Surrogate-model predictions for known or invented materials.

When EuFe2As3Ru2 (P1, no. 1) is calculated with ML-DFT-r2SCAN, the maximum magnetic moment on an individual atom is 6.8 Bohr magnetons.
We ran ML-r2SCAN+rVV10 on the magnesium rhodium copper antimonide Mg2RhCuSb2 (I-42d, no. 122) and found that its electronic density of states at the Fermi level N(EF) is 0.413 per eV per atom.
We ran ML-DFT-r2SCAN on intermetallic TlAu7Rh2 (P4/mmm, no. 123) and found that its N(EF) with SOC is 0.453 per eV per atom.
When MgSeO4 (Cmce, no. 64) is calculated with ML-DFT-r2SCAN, the centroid of the phonon DOS is 422 cm-1.
We ran ML-DFT-r2SCAN on intermetallic Ca2Pt5Al9 (I4/mmm, no. 139) and found that its R(633 nm) is 63.3 %.
We ran ML-DFT-r2SCAN on intermetallic TiIr4ZnGa2 (P4/mmm, no. 123) and found that its ωp,max is 3.68 eV.
When the scandium iridium silicide Sc2IrSi2 (C2/m, no. 12) is calculated with ML-DFT-r2SCAN, the R(650 nm) is 46.1 %.
When ordered Ca3Al0.5In0.5Sb3 (I41/acd, no. 142) is calculated with ML-r2SCAN+rVV10, the predicted band gap with SOC is 0.25 eV.